Surrogate-model predictions

rutile SnO2 (P4_2/mnm, tetragonal), interstitial Re (Re_i) diffusion, charge state +1 by estimated DFT (r2SCAN) -> migration barrier 1.58 eV
wurtzite GaN (P6_3mc, hexagonal), Y on the Ga site complexed with Ta on the Ga site by ML-predicted hybrid DFT (HSE06) -> E_b for Ta_Ga[0] + Y_Ga[0] -> (Ta_Ga-Y_Ga)[0] (positive if bound) 0.26 eV
diamond cubic Si (Fd-3m, cubic), Ni interstitial complexed with a Be interstitial by ML-predicted hybrid DFT (HSE06) (remark: shallow levels aren't counted) -> E(+2/0) - E_VBM 0.41 eV
ZB GaAs, Sn on the Ga site complexed with Se on the As site by surrogate hybrid DFT (HSE06) -> E_b for neutral pair from neutral constituents (positive if bound) 0.16 eV
β-Ga2O3, Zr on the Ga site complexed with Y on the Ga site by ML-hybrid DFT (HSE06) -> E_b for E_F at midgap (positive if bound) 0.07 eV
low quartz (SiO2), vanadium interstitial complexed with Ga on the Si site by surrogate hybrid DFT (HSE06) (remark: shallow levels aren't counted) -> E_CBM - E(0/-1) 1.2 eV
3C-SiC (F-43m), Se on C's site next to Se on C's site by ML-predicted hybrid DFT (HSE06) (remark: shallow levels aren't counted) -> E_CBM - E(+4/+3) 0.44 eV
β-Si3N4 (P6_3/m, hexagonal), Te on the N site complexed with Re on the Si site by ML-estimated hybrid DFT (HSE06) -> E_b for Re_Si[-2] + Te_N[-1] -> (Re_Si-Te_N)[-3] (positive if bound) 1.51 eV
tetragonal ZrO2 (P4_2/nmc, tetragonal), interstitial Ar (Ar_i) diffusion, charge state 0 by ML-predicted DFT (r2SCAN) -> migration barrier 1.43 eV
hexagonal La2O3 (P-3m1, trigonal), O interstitial complexed with In on the La site by estimated hybrid DFT (HSE06) -> E_b for In_La[0] + O_i[-2] -> (In_La-O_i)[-2] (positive if bound) 0.53 eV
zinc blende ZnTe (F-43m, cubic), Te-vacancy-assisted migration of Te-site C, charge state -2 by ML-DFT (r2SCAN) -> migration barrier 2.16 eV
ZB InP, Re on the In site complexed with Al on the In site by estimated hybrid DFT (HSE06) (remark: shallow levels aren't counted) -> E(+1/0) - E_VBM 1.06 eV
Y2O3 (Ia-3), P migration by the interstitial mechanism, bixbyite, charge +3 by ML-DFT (r2SCAN) -> migration barrier 1.93 eV
InGaZnO4 (P2/m, monoclinic), W on the In site complexed with W on the Ga site, long-range-ordered alloy by surrogate hybrid DFT (HSE06) (remark: shallow levels aren't counted) -> E(+3/+2) - E_VBM 2.39 eV
h-BN, Sc on the B site complexed with P on the N site by ML-hybrid DFT (HSE06) -> E_b for E_F at the VBM (positive if bound) 2.37 eV
monoclinic HfO2 (P21/c), W on Hf's site next to interstitial Na by ML-hybrid DFT (HSE06) -> E_b for E_F at the CBM (positive if bound) 1.02 eV
HfZrO4 (Pc), Y on Zr's site next to Zn on Zr's site, an ordered alloy by surrogate hybrid DFT (HSE06) (remark: shallow levels aren't counted) -> E(+1/0) - E_VBM 0.63 eV
2H-MoS2 (P6_3/mmc, hexagonal), Sc on the Mo site complexed with Sc on the Mo site by surrogate hybrid DFT (HSE06) -> E_b for Sc_Mo[-2] + Sc_Mo[-1] -> (Sc_Mo-Sc_Mo)[-3] (positive if bound) -0.68 eV
Al2O3 (C2/m), Te migration by the interstitial mechanism, θ-phase, charge +2 by ML-predicted DFT (r2SCAN) -> migration barrier 0.99 eV
Si2N2O (Cmc2_1, orthorhombic), N monovacancy complexed with Ge on the Si site by surrogate hybrid DFT (HSE06) -> E_b for neutral pair from neutral constituents (positive if bound) 1.33 eV
zincite (ZnO), Zn interstitial complexed with Y on the Zn site by ML-hybrid DFT (HSE06) (remark: shallow levels aren't counted) -> E(+3/+2) - E_VBM 2.2 eV
wurtzite BeO (P6_3mc, hexagonal), Lu on the Be site complexed with F on the O site by estimated hybrid DFT (HSE06) -> E_b for neutral pair from neutral constituents (positive if bound) 4.32 eV
wurtzite AlN (P6_3mc, hexagonal), Li interstitial complexed with Ge on the Al site by surrogate hybrid DFT (HSE06) (remark: shallow levels aren't counted) -> E(-1/-2) - E_VBM 5.58 eV
fluorite-type NiSi2 (Fm-3m, cubic), Si-vacancy-assisted migration of Si-site F by ML-estimated DFT (r2SCAN) -> migration barrier 1.74 eV
rutile GeO2, Ga on the Ge site complexed with C on the O site by ML-predicted hybrid DFT (HSE06) -> E_b for C_O[-1] + Ga_Ge[-1] -> (C_O-Ga_Ge)[-2] (positive if bound) -0.7 eV
2H-WSe2, Na interstitial complexed with a F interstitial by surrogate hybrid DFT (HSE06) -> E_b for F_i[-1] + Na_i[+1] -> (F_i-Na_i)[0] (positive if bound) 0.54 eV
cuprite Cu2O (Pn-3m, cubic), interstitial Ti (Ti_i) diffusion, charge state +4 by ML-estimated DFT (r2SCAN) -> migration barrier 0.9 eV
zircon (ZrSiO4), Ti on the Si site complexed with C on the Si site by surrogate hybrid DFT (HSE06) -> E_b for C_Si[-2] + Ti_Si[-1] -> (C_Si-Ti_Si)[-3] (positive if bound) 0.06 eV
diamond (C), Li interstitial complexed with a monovacancy by estimated hybrid DFT (HSE06) (remark: shallow levels aren't counted) -> E(-1/-2) - E_VBM 4.87 eV
tungstenite (WS2) (P6_3/mmc, hexagonal), C interstitial complexed with Al on the W site by ML-predicted hybrid DFT (HSE06) -> E_b for Al_W[-2] + C_i[+1] -> (Al_W-C_i)[-1] (positive if bound) 3.14 eV
SiGe (F-43m), Sr migration by the interstitial mechanism, ordered zinc-blende, charge +2 by ML-hybrid DFT (HSE06) -> migration barrier 1.66 eV
cubic Sc2O3, N interstitial complexed with F on the O site by ML-estimated hybrid DFT (HSE06) (remark: shallow levels aren't counted) -> E(+2/0) - E_VBM 2.21 eV